{"formula": "Mg2P2O7", "sg": "C2/m", "case": "(10-2) surface, from the bulk band edges", "xc": "ML-HSE06", "ionization potential [eV]": 9.33}
{"formula": "(130) Sr2InGaO5 surface", "sg": "Imma", "case": "from the bulk band edges", "xc": "ML-r²SCAN", "ionization potential [eV]": 4.81}
{"formula": "(10-17) scandium iodide surface", "sg": "R-3", "case": "from the bulk band edges", "xc": "ML-HSE06", "ionization potential [eV]": 6.83}
{"formula": "(01-12) ZnZr4(AsO4)6 surface", "sg": "R-3", "case": "from the bulk band edges", "xc": "ML-HSE06", "ionization potential [eV]": 9.28}